| Compound | Space group | Functional | Result |
|---|---|---|---|
| Mg(N3)2 | C2 | ML-DD-r²SCANH with spin-orbit coupling | predicted energy band gap 6.9 eV |
| Ni (001)/LaAlO₃ (101̄4) interface | - | ML-r²SCAN+rVV10 with HSE06 band edges | n-SBH 1.6 eV |